Machine-learning estimates, not calculations

{"compound": "WS2", "space_group": "P63/mmc", "system": "interstitial Br diffusion, bulk 2H, charge +1", "method": "surrogate r2SCAN", "migration energy [eV]": 0.75}
{"compound": "CaF2", "space_group": "Fm-3m", "system": "Cl_F with a neighbouring V_F [-1], fluorite-type", "method": "ML-predicted HSE06", "migration energy [eV]": 3.08}
{"compound": "3C-SiC", "system": "Sn_C–V_C pair with charge -2", "method": "ML-predicted r2SCAN", "migration barrier [eV]": 5.62}
{"compound": "AlAs", "space_group": "F-43m", "system": "Ta interstitial in charge state 0, zinc-blende", "method": "ML-estimated r2SCAN", "kinetic barrier to long-range diffusion [eV]": 1.88}